Estimates for ideal, clean interfaces

Compound, Functional, Remark, Result
Mo(110) on InF₃(10-11), ML-predicted r2SCAN+rVV10, this method failed a lab check: work of separation, work per unit area to separate the interface into two free surfaces 2.23 J/m^2
YSb(100) on Ti₃InN(110), ML-predicted r2SCAN+rVV10, -, work per unit area to separate the interface into two free surfaces 2.37 J/m^2
ZnSe(111)B on BaH₂(001), ML-predicted r2SCAN+rVV10, -, work per unit area to separate the interface into two free surfaces 1.46 J/m^2
CoSi(100) on TiC(100), ML-predicted r2SCAN+rVV10, -, work per unit area to separate the interface into two free surfaces 3.36 J/m^2
I41/a SrMoO4(001) on Pm-3m SrTiO3(100), ML-predicted r2SCAN+rVV10, -, work per unit area to separate the interface into two free surfaces 1.25 J/m^2
LaCu₂(10-10) on ZnGa₂O₄(110), ML-predicted r2SCAN+rVV10, this method failed a lab check: work of separation, work per unit area to separate the interface into two free surfaces 2.25 J/m^2
HfB₂(0001) on YRh₂(111), ML-predicted r2SCAN+rVV10, -, work per unit area to separate the interface into two free surfaces 5.38 J/m^2
NbPd₃(101) on TaB(010), ML-predicted r2SCAN+rVV10, -, work per unit area to separate the interface into two free surfaces 5.43 J/m^2
HfTe₅(021) on AlB2-type YSi₂(10-11), ML-predicted r2SCAN+rVV10, -, work per unit area to separate the interface into two free surfaces 0.86 J/m^2
I4/mmm TiAl3(112) on I41/amd Zr9S2(101), ML-predicted r2SCAN+rVV10, -, work per unit area to separate the interface into two free surfaces 2.84 J/m^2
In(101) on RuSi(100), ML-predicted r2SCAN+rVV10, this method failed a lab check: work of separation, work per unit area to separate the interface into two free surfaces 2.23 J/m^2
NiSi(001) on Cu(100), ML-predicted r2SCAN+rVV10, -, work per unit area to separate the interface into two free surfaces 3.17 J/m^2
P63/mmc Os(0001) on R-3 MgPSe3(0001), ML-predicted r2SCAN+rVV10, this method failed a lab check: work of separation, work per unit area to separate the interface into two free surfaces 1.54 J/m^2
NiSb(10-11) on TiRu(111), ML-predicted r2SCAN+rVV10, -, work per unit area to separate the interface into two free surfaces 3.77 J/m^2
CoAl(110) on ScSe(100), ML-predicted r2SCAN+rVV10, -, work per unit area to separate the interface into two free surfaces 1.89 J/m^2
RuSi(110)–CuAu(101) interface, ML-predicted r2SCAN+rVV10, "this method has passed no lab check, and failed one on pairs that react", reversible work per unit area to separate the interface into two free surfaces 2.54 J/m^2